Formula; Method; Remark; Result
tetragonal SrTiN2(001)/monoclinic Y2MoO6(110) heterointerface; ML-r2SCAN+rVV10 with HSE06 band edges; -; valence band lineup (SrTiN2 measured from Y2MoO6) 2.30 eV
I4/mmm Bi2O2Se(112) on I4/mmm Ba2ZrS4(001); ML-r2SCAN+rVV10 with HSE06 band edges; -; valence band lineup (Bi2O2Se measured from Ba2ZrS4) 0.31 eV
cubic Mg2Sn(110)/cubic Ge(110) heterointerface; ML-r2SCAN+rVV10 with HSE06 band edges; -; valence band lineup (Mg2Sn measured from Ge) 0.01 eV
P-1 HfZrO4(001) [baddeleyite (001)] on P63/mmc LiNbO2(0001); ML-r2SCAN+rVV10 with HSE06 band edges; -; valence band lineup (HfZrO4 measured from LiNbO2) -4.85 eV
Pa-3 MgTe2(100) on R-3m RbErS2(0001); ML-r2SCAN+rVV10 with HSE06 band edges; 4f levels left out; valence band lineup (MgTe2 measured from RbErS2) -1.14 eV
rhombohedral BaTiO3(11-20)/cubic Ar(111) heterointerface; ML-r2SCAN+rVV10 with HSE06 band edges; -; valence band lineup (BaTiO3 measured from Ar) 4.12 eV
cubic SiGe(110)/orthorhombic SnS(100) heterointerface, fit 2; ML-r2SCAN+rVV10 with HSE06 band edges; -; valence band lineup (SiGe measured from SnS) 0.45 eV
Fm-3m Na2Te(110) on I41/amd ZrSiO4(100); ML-r2SCAN+rVV10 with HSE06 band edges; -; valence band lineup (Na2Te measured from ZrSiO4) 3.03 eV
rhombohedral Y6WO12(11-20)/orthorhombic Gd3GaO6(110) heterointerface; ML-r2SCAN+rVV10 with HSE06 band edges; 4f levels left out; valence band lineup (Y6WO12 measured from Gd3GaO6) 0.43 eV
fluorite CaF2(110)/cubic GaSb(110) heterointerface; ML-r2SCAN+rVV10 with HSE06 band edges; -; valence band lineup (CaF2 measured from GaSb) -5.98 eV
rhombohedral NaErS2(0001)/rhombohedral YOF(0001) heterointerface; ML-r2SCAN+rVV10 with HSE06 band edges; 4f levels left out; valence band lineup (NaErS2 measured from YOF) 3.25 eV
orthorhombic BaCl2(100)/cubic LaAlO3(110) heterointerface; ML-r2SCAN+rVV10 with HSE06 band edges; -; valence band lineup (BaCl2 measured from LaAlO3) -0.69 eV
cubic Mg3NF3(100)/cubic AlAs(110) heterointerface; ML-r2SCAN+rVV10 with HSE06 band edges; -; valence band lineup (Mg3NF3 measured from AlAs) -2.21 eV
tetragonal Bi2OS2(001)/triclinic Fe3Al2Si3(001) heterointerface; ML-r2SCAN+rVV10 with HSE06 band edges; -; valence band lineup (Bi2OS2 measured from Fe3Al2Si3) -1.03 eV
P21/c Ag2SiS3(10-1) on P21 Te2O5(001); ML-r2SCAN+rVV10 with HSE06 band edges; -; valence band lineup (Ag2SiS3 measured from Te2O5) 2.35 eV
rock-salt KH(110)/β-Lu2Si2O7(010) heterointerface; ML-r2SCAN+rVV10 with HSE06 band edges; -; valence band lineup (KH measured from Lu2Si2O7) 1.71 eV
Ia-3 Tm2O3(110) on F-43m GaN(110); ML-r2SCAN+rVV10 with HSE06 band edges; 4f levels left out; valence band lineup (Tm2O3 measured from GaN) -1.35 eV
orthorhombic La3TaO7(001)/rhombohedral RbHoS2(0001) heterointerface; ML-r2SCAN+rVV10 with HSE06 band edges; 4f levels left out; valence band lineup (La3TaO7 measured from RbHoS2) -2.30 eV
orthorhombic AlTaO4(010)/trigonal La2O2S(0001) heterointerface; ML-r2SCAN+rVV10 with HSE06 band edges; -; valence band lineup (AlTaO4 measured from La2O2S) -0.98 eV
tetragonal AlInP2(100) [zincblende (110)]/trigonal Li2CeP2(0001) heterointerface; ML-r2SCAN+rVV10 with HSE06 band edges; -; valence band lineup (AlInP2 measured from Li2CeP2) 0.03 eV
P-3m1 Pd3P2S8(0001) on P42/mnm GeO2(100), fit 2; ML-r2SCAN+rVV10 with HSE06 band edges; -; valence band lineup (Pd3P2S8 measured from GeO2) 2.27 eV
hexagonal MoSe2(0001)/tetragonal HfO2(001) heterointerface; ML-r2SCAN+rVV10 with HSE06 band edges; -; valence band lineup (MoSe2 measured from HfO2) 3.57 eV
I41/amd TiO2(112) on C2/c CaAl4O7(100); ML-r2SCAN+rVV10 with HSE06 band edges; -; valence band lineup (TiO2 measured from CaAl4O7) -0.36 eV
cubic PbS(100)/cubic RbCl(100) heterointerface; ML-r2SCAN+rVV10 with HSE06 band edges; -; valence band lineup (PbS measured from RbCl) 3.28 eV
Cmc21 Rb2S3(100) on P-3m1 SnS2(0001); ML-r2SCAN+rVV10 with HSE06 band edges; -; valence band lineup (Rb2S3 measured from SnS2) 1.43 eV
Fm-3m Na2S(110) on P63mc CdS(11-20); ML-r2SCAN+rVV10 with HSE06 band edges; -; valence band lineup (Na2S measured from CdS) -0.29 eV
4H SiC(11-20)/trirutile MgSb2O6(100) heterointerface; ML-r2SCAN+rVV10 with HSE06 band edges; -; valence band lineup (SiC measured from MgSb2O6) 2.03 eV
chalcopyrite CuBS2(101)/X1-La2SiO5(100) heterointerface; ML-r2SCAN+rVV10 with HSE06 band edges; -; valence band lineup (CuBS2 measured from La2SiO5) 1.95 eV
P4mm BaTiO3(110) on P42/mnm GeO2(110), fit 2; ML-r2SCAN+rVV10 with HSE06 band edges; -; valence band lineup (BaTiO3 measured from GeO2) 0.08 eV
tetragonal FeF2(101)/rhombohedral Al2O3(0001) heterointerface; ML-r2SCAN+rVV10 with HSE06 band edges; -; valence band lineup (FeF2 measured from Al2O3) 2.04 eV
SiO2(100) [P4_12_12]/hexagonal BaAgSb(0001) heterointerface; ML-r2SCAN+rVV10 with HSE06 band edges; -; valence band lineup (SiO2 measured from BaAgSb) -5.13 eV
hexagonal LiO(0001)/cubic InP(110) heterointerface; ML-r2SCAN+rVV10 with HSE06 band edges; -; valence band lineup (LiO measured from InP) 0.25 eV